Surrogate-model predictions

- HfZrO$_{4}$ (Pc, monoclinic), Ca-Si pair (Ca$_{\mathrm{Hf}}$–Si$_{\mathrm{Zr}}$), ordered alloy structure: ML-estimated HSE06 binding energy (E$_{F}$ = E$_{v}$ + E$_{g}$/2, positive = bound) 0.54 eV
- monoclinic ZrO$_{2}$, Ba-Mn pair (Ba$_{\mathrm{Zr}}$–Mn$_{\mathrm{Zr}}$): surrogate HSE06 binding energy (Ba$_{\mathrm{Zr}}^{1-}$ + Mn$_{\mathrm{Zr}}^{0}$ → (Ba$_{\mathrm{Zr}}$–Mn$_{\mathrm{Zr}}$)$^{1-}$, positive = bound) 1.04 eV
- GaSb-I, W-Co pair (W$_{\mathrm{Ga}}$–Co$_{\mathrm{i}}$): ML-predicted HSE06 binding energy (W$_{\mathrm{Ga}}^{0}$ + Co$_{\mathrm{i}}^{1+}$ → (W$_{\mathrm{Ga}}$–Co$_{\mathrm{i}}$)$^{1+}$, positive = bound) 0.24 eV
- zinc-blende GaP (F$\bar{4}$3m, cubic), F-Be pair (F$_{\mathrm{P}}$–Be$_{\mathrm{i}}$): surrogate HSE06 binding energy (F$_{\mathrm{P}}^{2-}$ + Be$_{\mathrm{i}}^{0}$ → (F$_{\mathrm{P}}$–Be$_{\mathrm{i}}$)$^{2-}$, positive = bound) 1.5 eV
- monoclinic HfO$_{2}$, Mo-Si pair (Mo$_{\mathrm{Hf}}$–Si$_{\mathrm{Hf}}$): ML-estimated HSE06 binding energy (Mo$_{\mathrm{Hf}}^{1+}$ + Si$_{\mathrm{Hf}}^{0}$ → (Mo$_{\mathrm{Hf}}$–Si$_{\mathrm{Hf}}$)$^{1+}$, positive = bound) 0.36 eV
- C-type Y$_{2}$O$_{3}$, Sr-Cu pair (Sr$_{\mathrm{Y}}$–Cu$_{\mathrm{i}}$): estimated HSE06 binding energy (Sr$_{\mathrm{Y}}^{1-}$ + Cu$_{\mathrm{i}}^{1+}$ → (Sr$_{\mathrm{Y}}$–Cu$_{\mathrm{i}}$)$^{0}$, positive = bound) 0.4 eV
- alpha-Al2O3 (R-3c), La on Al's site next to interstitial Mn: ML-predicted HSE06 binding energy (La$_{\mathrm{Al}}^{1+}$ + Mn$_{\mathrm{i}}^{3+}$ → (La$_{\mathrm{Al}}$–Mn$_{\mathrm{i}}$)$^{4+}$, positive = bound) 0.18 eV
- alpha-SnO (P4/nmm), Sr on Sn's site next to W on Sn's site: surrogate HSE06 binding energy (neutral defects, positive = bound) 0.12 eV
- 3C-SiC, Be-Na pair (Be$_{\mathrm{Si}}$–Na$_{\mathrm{i}}$): ML-estimated HSE06 binding energy (Be$_{\mathrm{Si}}^{1-}$ + Na$_{\mathrm{i}}^{1+}$ → (Be$_{\mathrm{Si}}$–Na$_{\mathrm{i}}$)$^{0}$, positive = bound) 1.1 eV
- hexagonal La2O3 (P-3m1), Al on La's site next to interstitial Mn: estimated HSE06 binding energy (Al$_{\mathrm{La}}^{1+}$ + Mn$_{\mathrm{i}}^{6+}$ → (Al$_{\mathrm{La}}$–Mn$_{\mathrm{i}}$)$^{7+}$, positive = bound) 0.94 eV
- diamond-cubic Ge (Fd-3m), P on Ge's site next to Ta on Ge's site: ML-predicted HSE06 binding energy (P$_{\mathrm{Ge}}^{1+}$ + Ta$_{\mathrm{Ge}}^{1+}$ → (P$_{\mathrm{Ge}}$–Ta$_{\mathrm{Ge}}$)$^{2+}$, positive = bound) -0.24 eV
- hexagonal GaN, Sc-Zr pair (Sc$_{\mathrm{Ga}}$–Zr$_{\mathrm{Ga}}$): estimated HSE06 binding energy (E$_{F}$ = E$_{v}$ + E$_{g}$/2, positive = bound) 0.09 eV
- β-Si$_{3}$N$_{4}$, Nb-H pair (Nb$_{\mathrm{Si}}$–H$_{\mathrm{i}}$): ML-estimated HSE06 binding energy (Nb$_{\mathrm{Si}}^{0}$ + H$_{\mathrm{i}}^{1-}$ → (Nb$_{\mathrm{Si}}$–H$_{\mathrm{i}}$)$^{1-}$, positive = bound) 1.18 eV
- zinc-blende SiGe, Na-vacancy pair (Na$_{\mathrm{Si}}$–V$_{\mathrm{Si}}$), ordered alloy structure: estimated HSE06 binding energy (Na$_{\mathrm{Si}}^{0}$ + V$_{\mathrm{Si}}^{1+}$ → (Na$_{\mathrm{Si}}$–V$_{\mathrm{Si}}$)$^{1+}$, positive = bound) 1.47 eV
- bixbyite In$_{2}$O$_{3}$ (Ia$\bar{3}$, cubic), N-P pair (N$_{\mathrm{O}}$–P$_{\mathrm{O}}$): surrogate HSE06 binding energy (N$_{\mathrm{O}}^{1-}$ + P$_{\mathrm{O}}^{3+}$ → (N$_{\mathrm{O}}$–P$_{\mathrm{O}}$)$^{2+}$, positive = bound) 2.93 eV
- beta-Ga2O3 (C2/m), Hf on Ga's site next to Na on Ga's site: ML-estimated HSE06 binding energy (Hf$_{\mathrm{Ga}}^{1+}$ + Na$_{\mathrm{Ga}}^{0}$ → (Hf$_{\mathrm{Ga}}$–Na$_{\mathrm{Ga}}$)$^{1+}$, positive = bound) 0.29 eV
- zinc-blende CdTe (F$\bar{4}$3m, cubic), As-Ba pair (As$_{\mathrm{Te}}$–Ba$_{\mathrm{Cd}}$): estimated HSE06 binding energy (neutral defects, positive = bound) 0.36 eV
- wurtzite AlN (P63mc), S on N's site next to Sn on Al's site: ML-estimated HSE06 binding energy (S$_{\mathrm{N}}^{1+}$ + Sn$_{\mathrm{Al}}^{1-}$ → (S$_{\mathrm{N}}$–Sn$_{\mathrm{Al}}$)$^{0}$, positive = bound) 1.12 eV
- diamond cubic Si, Al-Pd pair (Al$_{\mathrm{Si}}$–Pd$_{\mathrm{Si}}$): surrogate HSE06 binding energy (p-type limit, E$_{F}$ = E$_{v}$, positive = bound) 1.25 eV
- rutile GeO2 (P42/mnm), P on O's site next to Ta on Ge's site: ML-estimated HSE06 binding energy (P$_{\mathrm{O}}^{5+}$ + Ta$_{\mathrm{Ge}}^{1+}$ → (P$_{\mathrm{O}}$–Ta$_{\mathrm{Ge}}$)$^{6+}$, positive = bound) -1.23 eV
- ZrSiO4 (I41/amd), Ag on Zr's site next to N on O's site: ML-predicted HSE06 binding energy (Ag$_{\mathrm{Zr}}^{1-}$ + N$_{\mathrm{O}}^{2+}$ → (Ag$_{\mathrm{Zr}}$–N$_{\mathrm{O}}$)$^{1+}$, positive = bound) 3.66 eV
- ZnTe (F$\bar{4}$3m, cubic), As-Cl pair (As$_{\mathrm{Zn}}$–Cl$_{\mathrm{Te}}$): ML-predicted HSE06 binding energy (As$_{\mathrm{Zn}}^{1-}$ + Cl$_{\mathrm{Te}}^{1-}$ → (As$_{\mathrm{Zn}}$–Cl$_{\mathrm{Te}}$)$^{2-}$, positive = bound) 0.57 eV
- zinc-blende GaAs (F$\bar{4}$3m, cubic), Ag-N pair (Ag$_{\mathrm{Ga}}$–N$_{\mathrm{i}}$): ML-predicted HSE06 binding energy (Ag$_{\mathrm{Ga}}^{1-}$ + N$_{\mathrm{i}}^{1+}$ → (Ag$_{\mathrm{Ga}}$–N$_{\mathrm{i}}$)$^{0}$, positive = bound) 0.75 eV
- zinc-blende AlAs (F$\bar{4}$3m, cubic), vacancy-H pair (V$_{\mathrm{Al}}$–H$_{\mathrm{i}}$): ML-predicted HSE06 binding energy (neutral defects, positive = bound) 2.65 eV
- zinc-blende ZnS, Fe-N pair (Fe$_{\mathrm{Zn}}$–N$_{\mathrm{S}}$): ML-estimated HSE06 binding energy (Fe$_{\mathrm{Zn}}^{0}$ + N$_{\mathrm{S}}^{1-}$ → (Fe$_{\mathrm{Zn}}$–N$_{\mathrm{S}}$)$^{1-}$, positive = bound) 0.25 eV
- hexagonal BN, B-F pair (B$_{\mathrm{N}}$–F$_{\mathrm{N}}$): ML-HSE06 binding energy (B$_{\mathrm{N}}^{2-}$ + F$_{\mathrm{N}}^{0}$ → (B$_{\mathrm{N}}$–F$_{\mathrm{N}}$)$^{2-}$, positive = bound) 1.47 eV
- rhombohedral LaAlO3 (R-3c), W on Al's site next to a vacancy of Al: ML-estimated HSE06 binding energy (W$_{\mathrm{Al}}^{2+}$ + V$_{\mathrm{Al}}^{3-}$ → (W$_{\mathrm{Al}}$–V$_{\mathrm{Al}}$)$^{1-}$, positive = bound) 1.15 eV
- alpha-quartz SiO$_{2}$, Y-vacancy pair (Y$_{\mathrm{Si}}$–V$_{\mathrm{O}}$): ML-predicted HSE06 binding energy (Y$_{\mathrm{Si}}^{1-}$ + V$_{\mathrm{O}}^{2+}$ → (Y$_{\mathrm{Si}}$–V$_{\mathrm{O}}$)$^{1+}$, positive = bound) 4.91 eV
- B1 MgO, Ge-Ni pair (Ge$_{\mathrm{Mg}}$–Ni$_{\mathrm{i}}$): surrogate HSE06 binding energy (neutral defects, positive = bound) 0.86 eV
- zinc-blende InP (F$\bar{4}$3m, cubic), Ga-K pair (Ga$_{\mathrm{P}}$–K$_{\mathrm{i}}$): ML-HSE06 binding energy (Ga$_{\mathrm{P}}^{2-}$ + K$_{\mathrm{i}}^{1+}$ → (Ga$_{\mathrm{P}}$–K$_{\mathrm{i}}$)$^{1-}$, positive = bound) 0.78 eV
- wurtzite ZnO, Ba-vacancy pair (Ba$_{\mathrm{Zn}}$–V$_{\mathrm{Zn}}$): ML-HSE06 binding energy (Ba$_{\mathrm{Zn}}^{0}$ + V$_{\mathrm{Zn}}^{1+}$ → (Ba$_{\mathrm{Zn}}$–V$_{\mathrm{Zn}}$)$^{1+}$, positive = bound) 1.51 eV
- rutile SnO2 (P42/mnm), Mg on Sn's site next to Mo on Sn's site: ML-predicted HSE06 binding energy (Mg$_{\mathrm{Sn}}^{0}$ + Mo$_{\mathrm{Sn}}^{2+}$ → (Mg$_{\mathrm{Sn}}$–Mo$_{\mathrm{Sn}}$)$^{2+}$, positive = bound) 0.62 eV